Neural-network predictions for possibly hypothetical materials (not calculations).

compound, space group, case, method, remark, acceptor ionization energy (0/−1) [eV]
La2O2Te, I4/mmm, N dopant on an O site, ML-HSE06, further charges may be stable, 0.06
Ra2MgCo2O6, R-3m, O-site vacancy, ML-r²SCAN with HSE06 band edges, further charges may be stable, 2.73
CdMgSi2P4, I-4, O dopant on a P site, ML-HSE06, further charges may be stable, 1.50
W3HfRbKO9, C2, Hf on the W site, ML-r²SCAN with HSE06 band edges, further charges may be stable, 1.17
In7GaP8, F-43m, Ca on In's site, ML-r²SCAN+rVV10 with HSE06 band edges, further charges may be stable, 0.09
AlGaCu2Te4, I-4, Al-site vacancy, ML-HSE06, further charges may be stable, 0.11
Y2O3, Pnma, Ti on Y's site, ML-r²SCAN with HSE06 band edges, further charges may be stable, 4.35
Ca2Al2O5, Ima2, Cl on O's site, ML-HSE06, further charges may be stable, 4.64
WLu2O6, P2_12_12_1, interstitial H atom, ML-r²SCAN with HSE06 band edges, further charges may be stable, 4.56
Be3K12P44, Ima2, P on the K site, ML-HSE06, further charges may be stable, 1.90
Mo3CrLiO8, P3m1, Cr on the Mo site, ML-r²SCAN with HSE06 band edges, further charges may be stable, 1.65
wolframite-type MoZnO4, -, Li dopant on a Zn site, ML-HSE06, further charges may be stable, 0.59
In2S3, Fddd, Sn on In's site, ML-r²SCAN+rVV10 with HSE06 band edges, further charges may be stable, 1.73
Sr2SiB2O7, P-42_1m, O-site vacancy, ML-r²SCAN with HSE06 band edges, further charges may be stable, 6.53
SnCdP2, I-42d, Ru dopant on a Cd site, ML-r²SCAN+rVV10 with HSE06 band edges, further charges may be stable, 1.10
Nd4Na5Si4O16F, I-4, Y dopant on a Nd site, ML-r²SCAN with HSE06 band edges, further charges may be stable; 4f levels left out, 6.31
SnBaP14, Pnma, C dopant on a P site, ML-HSE06, further charges may be stable, 0.60
ZrHfN2I2, Pmm2, Te dopant on an I site, ML-HSE06, further charges may be stable, 0.67
HfCoRbS3, P2_1/m, Rb on the Co site, ML-r²SCAN with HSE06 band edges, further charges may be stable, 0.69
Ca2Mg6Si3SnS16, Pnma, Si on the S site, ML-DD-RSH-CAM, further charges may be stable, 2.78
ordered Ge0.125Si0.875, P-43m, Ga dopant on a Ge site, ML-r²SCAN with HSE06 band edges, further charges may be stable, 0.04
VLuO4, I4_1/a, Au dopant on a vanadium site, ML-HSE06, further charges may be stable, 1.97
ZnBe13S15, Cm, V on Be's site, ML-r²SCAN+rVV10 with HSE06 band edges, further charges may be stable, 2.71
chalcopyrite MgGeAs2, -, Zn dopant on a Ge site, ML-r²SCAN with HSE06 band edges, further charges may be stable, 0.16
BeSiSb2, I-42d, Sb-site vacancy, ML-DD-RSH-CAM, further charges may be stable, 0.57
GaIn2Cu3Se6, C2, N dopant on a Se site, ML-HSE06, further charges may be stable, 0.02
AuBaSF, Cmme, S on the F site, ML-HSE06, further charges may be stable, 0.05
Hf6Be24Pb5SrO42, P31m, Hf-site vacancy, ML-HSE06, further charges may be stable, 0.84
GeSi2O6, C2/c, Al dopant on a Ge site, ML-r²SCAN with HSE06 band edges, further charges may be stable, 2.40
HgAg2GeSe4, I-42m, Cu dopant on a Ge site, ML-r²SCAN+rVV10 with HSE06 band edges, further charges may be stable, 0.34
double perovskite CaBa2TeO6, -, Sb dopant on a Te site, ML-HSE06, further charges may be stable, 0.67
Sc3LaTe6, P2_1/m, Te-site vacancy, ML-DD-RSH-CAM, further charges may be stable, 0.72